Machine-learning estimates, not calculations

Formula	Symmetry	Case	Theory	Remark	Result
tetragonal ZrO$_2$ (zirconium dioxide)	P4$_2$/nmc	Ge diffusing interstitially, tetragonal, charge state +4	ML-DFT-r2SCAN	-	migration barrier 2.44 eV
orthorhombic HfO$_2$ (hafnia)	Pca2$_1$	Re diffusing interstitially, polar orthorhombic, charge state 0	ML-DFT-HSE06	-	migration barrier 2.17 eV
Si (silicon)	-	diffusion of the $\mathrm{Se_{Si}}$-$\mathrm{V_{Si}}$ complex, charge state -1	surrogate DFT-r2SCAN	-	migration barrier 1.72 eV
β-gallium(III) oxide	-	Ge atom occupying a Ga lattice site complexed with a Zn atom occupying a Ga lattice site	surrogate DFT-HSE06	shallow levels aren't counted	donor level (+/0) above E$_v$ 0.61 eV